Task: estimate the ML-r2SCAN and PBEsol+U result for SnSiTe₃ (space group #14).
Answer: static relative permittivity 28.0

Q: What does ML-r2SCAN+D3 give for GeSiTeSe glass (atomic ratio Ge:Si:Te:Se = 21:13:30:36) (remark: a learned potential made the glass)?
A: The energy of formation is -0.13 eV per atom.

Task: estimate the ML-r2SCAN+rVV10 result for amorphous Hf49Mo47P4 oxide (remark: a learned potential made the glass).
Answer: density ρ 6.46 g/cm^3

Task: estimate the ML-r2SCAN+rVV10 result for an As(0001) contact to monolayer PdS₂.
Answer: energy per unit area to separate the interface into unrelaxed slabs 0.28 J/m²

Q: What does ML-r2SCAN+rVV10 give for I41/amd TiO2(101) on P-3m1 Ta2C(0001) (remark: this method failed a lab check)?
A: The work per unit area to separate the interface into two free surfaces is 2.72 J/m².

Task: estimate the ML-HSE06 hybrid DFT result for Np2O3F4 (space group P-1).
Answer: predicted band gap E_g 3.17 eV

Task: estimate the ML-r2SCAN+U+rVV10 result for a TiHfO₄(10-1) slab (space group #4).
Answer: E_surf 1.64 J/m²

Q: What does ML-r2SCANh give for NbTiYO₆ (space group #10) (remark: without LO-TO splitting)?
A: The ω_max(Γ) is 826 cm-1.